Estimates, from a fitted model

For each compound: ML-estimated Debye temperature [K]; ML-estimated formation enthalpy [eV atom⁻¹]
TlAlS3: 190 -0.8
AlVSn2: 300 -0.11
LaScAl4Si2: 470 -0.55
Co1.73Mn0.27FeGe: 410 -0.23
Fe0.05Co0.95: 450 0.01
Ta0.92W0.08: 270 -0.02
In2BiP: 190 -0.14
Pd0.96Y0.04: 280 -0.12